ML estimates for real and hypothetical materials (not calculations).

With ML-DFT (r2SCAN), we obtain for tetragonal V4Na9K3O16 (P4/n) an ε(0) of 7.7.

With ML-hybrid DFT (HSE06), we obtain for rhombohedral FeScO3 (R32) an ε(0) of 21.6.

With ML-r2SCAN+U and HSE06, we obtain for orthorhombic NaMnO2 (sodium manganese dioxide) (Pmn21) an ε(0) of 10.8.

Calculations on tetragonal SrGeN2 (I-42d) with ML-DFT (r2SCAN) yield an ε(0) of 16.5.

With ML-DFT (r2SCAN), we obtain for triclinic IrBi17Y6O36 (P1) an ε(0) of 26.9.

With ML-DFT (r2SCAN), we obtain for NaRuO(AsO4) (C2/c) an ε(0) of 19.5.

Calculations on tetragonal CaBa2O2I2 (I4/mmm) with ML-DFT (r2SCAN) yield an ε(0) of 13.2.

With ML-DFT (r2SCAN), we obtain for orthorhombic LuSeO3Cl (Pnma) an ε(0) of 8.2.

With ML-DFT (r2SCAN), we obtain for orthorhombic SnGeS3 (Pnma) an ε(0) of 17.6.

Calculations on orthorhombic InLa3S6 (Cmc21) with ML-r2SCAN+rVV10 yield an ε(0) of 13.5.

Calculations on orthorhombic Zr2YLa3Ca2O12 (Cmcm) with ML-r2SCANh yield an ε(0) of 30.8.

With ML-PBEsol+U, we obtain for monoclinic CoZnP2S6 (P21) an ε(0) of 10.4.

With ML-r2SCAN+U, with HSE06's ε∞, we obtain for hexagonal Sc2FeYO6 (P63/mmc) an ε(0) of 19.5.

With ML-r2SCAN and r2SCAN+rVV10, we obtain for trigonal AcLi3P2 (P-3m1) an ε(0) of 23.6.

Calculations on SrY7BiSeS11 (Cmcm) with ML-DFT (r2SCAN) yield an ε(0) of 19.7.

Calculations on monoclinic Zn2Ba3O5 (C2/m) with ML-DFT (r2SCAN) yield an ε(0) of 19.1.

With ML-r2SCAN+rVV10, we obtain for Si3Te5Se (P21/c) an ε(0) of 9.1.

With ML-r2SCAN and HSE06, we obtain for orthorhombic Sr3O6S (Fdd2) an ε(0) of 9.9.

With ML-r2SCAN and r2SCAN+rVV10, we obtain for orthorhombic TaK3S4 (Pnma) an ε(0) of 7.4.

Calculations on rhombohedral CaSnLu2O6 (R-3) with ML-hybrid DFT (HSE06) yield an ε(0) of 13.5.

With ML-r2SCAN and r2SCAN+rVV10, we obtain for GeF2 (Pnma) an ε(0) of 23.2.

With ML-r2SCANh, we obtain for tetragonal CdZn3Te4 (I-42m) an ε(0) of 10.0.

Calculations on Ho2Ru2O7 (P21) with ML-r2SCANh yield an ε(0) of 18.9.

Calculations on monoclinic AuZnMnLuTe4 (P2/m) with ML-HSEsol yield an ε(0) of 15.8.